Compound & Space group & System & Method & Remark & Result \\
\hline
I4/mcm Ni2B(101) on Cm B4C(010) & - & - & ML-r2SCAN+rVV10 with HSE06 band edges & this method failed a lab check & electron barrier 2.51 eV \\
monolayer antimonene on Fe(110) & - & - & ML-r2SCAN+rVV10 with HSE06 band edges & this method failed a lab check & electron barrier 0.81 eV \\
TlOCN(121) slab & #46 & - & ML-r2SCAN meta-GGA & - & ionization energy 5.76 eV \\
Si22.9Ca7.9P2.9B2.2O64.2 glass & - & - & ML-r2SCAN meta-GGA & a learned potential made the glass & static dielectric constant 5.73 \\
Sr8Mg2Zn & #12 & - & ML-r2SCAN meta-GGA & - & predicted band gap 0.00 eV \\
GdRh2(311) slab & #227 & - & ML-r2SCAN meta-GGA & - & work function 3.72 eV \\
ML PbI2/ZrC(100) & - & - & ML-r2SCAN+rVV10 with HSE06 band edges & this method failed a lab check & electron barrier -0.33 eV \\
MgSi3As4P & P21/c & - & ML-r2SCAN+rVV10 & - & shear modulus 24.6 GPa \\
V(110) on a rock salt-structured CaO(001) substrate & - & - & ML-r2SCAN+rVV10 with HSE06 band edges & - & electron barrier 1.26 eV \\
ZnMnTi2O6(01-12) slab & #146 & - & ML-r2SCAN+U & - & surface energy 1.15 J/m² \\
Hf5Sn2 & C2/m & - & ML-r2SCAN meta-GGA & - & predicted band gap 0.00 eV \\
zinc-blende aluminum nitride(110) slab & - & - & ML-r2SCAN meta-GGA & - & surface energy 2.52 J/m² \\
magnesium-arsenic-tellurium glass (37 at.% Mg, 23 at.% As and 40 at.% Te) & - & - & ML-r2SCAN with HSE06's shift & a learned potential made the glass; this method failed a lab check & predicted Tauc gap 1.67 eV \\
CdHg3Se4 & #31 & - & ML-r2SCAN+rVV10 & - & shear modulus 12.3 GPa \\
Na3ScF6 & P21/c & Te on F's site & ML-HSE06 hybrid DFT & further charges may be stable & transition level above valence band (+1/0) 4.41 eV \\
TaNb2Ge2(100) slab & #127 & - & ML-r2SCAN meta-GGA & - & surface energy 1.89 J/m² \\